Surrogate-model predictions

According to ML-HSE06, vanadium migration by the interstitial mechanism in GaP (F-43m) (zinc-blende, charge +1) has a migration barrier of 1.03 eV.
According to ML-predicted HSE06, interstitial Te atoms [+2] in litharge-type SnO has a rate-limiting migration barrier of 0.88 eV.
At the estimated r2SCAN level, the interstitial Si atom in charge state 0 in CdTe (F-43m) (zinc-blende) shows a long-range migration barrier of 0.52 eV.
According to ML-estimated HSE06, mobile interstitial Cr in the 0 charge state in garnet Y3Al5O12 has a diffusion barrier of 0.72 eV.
According to ML-r2SCAN, Mo interstitial with charge +4 in Sc2O3 (Ia-3) (bixbyite) has a long-range migration barrier of 2.11 eV.
According to ML-predicted HSE06, Ti_int carrying total charge +1 in ZnO (P63mc) (wurtzite) has a migration energy of 0.96 eV.
At the estimated HSE level, vanadium migration by the interstitial mechanism in SiC (F-43m) (3C, charge +2) shows a migration barrier of 2.74 eV.
According to ML-predicted r2SCAN, Ge_Sn–V_Sn pair in the -4 charge state in SnO2 (rutile) has a migration barrier of 2.31 eV.
According to ML-r2SCAN, Ti_int with charge +4 in AlN (wurtzite) has a migration barrier of 2.03 eV.
At the ML-estimated r2SCAN level, the interstitial S atom carrying total charge 0 in HfSiO4 (I41/amd) (zircon-type) shows a diffusion barrier of 0.55 eV.
According to ML-predicted HSE06, migration of interstitial As in BeO (P63mc) (wurtzite, charge 0) has a rate-limiting migration barrier of 1.18 eV.
At the surrogate HSE06 level, diffusing Pt interstitials in the 0 charge state in Cu2O (cuprite) shows a migration energy of 0.87 eV.
According to estimated r2SCAN, B_Co–V_Co pair in Co (hcp) has a migration barrier of 0.76 eV.
According to ML-estimated r2SCAN, vacancy-mediated Re_Ti (V_Ti partner) in rock-salt TiC has a diffusion barrier of 5.29 eV.
At the surrogate r2SCAN level, the 0 state of substitutional S on the F sublattice diffusing with a F vacancy in YF3 (orthorhombic) shows a migration barrier of 1.04 eV.
At the surrogate r2SCAN level, Ga-site W with an adjacent Ga vacancy in the -2 charge state in zinc-blende GaSb shows an activation energy for migration of 1.96 eV.
According to estimated HSE06, the 0 state of the interstitial Fe atom in monoclinic HfO2 has a migration barrier of 2.34 eV.
According to ML-estimated HSE06, interstitial Ru atoms [+2] in BAs (F-43m) (zinc-blende) has a migration barrier of 2.69 eV.
According to estimated r2SCAN, diffusing Ni interstitials in the +1 charge state in Al2O3 (R-3c) (corundum) has a migration barrier of 2.08 eV.
At the ML-HSE06 level, Cl interstitial in the -1 charge state in MoS2 (bulk 2H) shows a migration enthalpy of 1.01 eV.
According to estimated HSE06, the 0 state of Fe on the Zr site paired with a Zr vacancy in monoclinic ZrO2 has a migration barrier of 3.01 eV.
According to ML-HSE06, Bi_int, q = +3 in fluorite CaF2 has a migration energy of 1.98 eV.
At the ML-predicted HSE06 level, Te-site I with an adjacent Te vacancy in charge state +3 in ZnTe (zinc-blende) shows a migration barrier of 1.52 eV.
At the ML-predicted r2SCAN level, Ti on interstitial sites with charge +1 in diamond shows a migration barrier of 2.03 eV.
According to ML-estimated r2SCAN, S substituting Ti and migrating via a Ti vacancy in Ti (P63/mmc) (hcp) has an activation energy for migration of 1.14 eV.
At the estimated r2SCAN level, As_O with a neighbouring V_O in the -1 charge state in La2O3 (hexagonal) shows an activation energy for migration of 2.06 eV.
According to ML-estimated r2SCAN, the Ca_Ti-V_Ti pair [-6] in TiO2 (I41/amd) (anatase) has an energy barrier for diffusion (excluding formation) of 2.13 eV.
At the ML-predicted HSE06 level, mobile interstitial Pd carrying total charge 0 in zircon, ZrSiO4 shows a migration barrier of 0.11 eV.
At the ML-predicted r2SCAN level, Be_Si with a neighbouring V_Si in the -2 charge state in Si (diamond-cubic) shows an activation energy for migration of 1.76 eV.
According to ML-r2SCAN, interstitial Nb in the +5 charge state in rhombohedral LiTaO3 has a migration barrier of 3.92 eV.
At the ML-r2SCAN level, the 0 state of mobile interstitial Ru in AlAs (zinc-blende) shows an energy barrier for diffusion (excluding formation) of 1.02 eV.
At the estimated HSE06 level, migration of interstitial chlorine in Ge (Fd-3m) (diamond-cubic, charge -1) shows a migration enthalpy of 1.24 eV.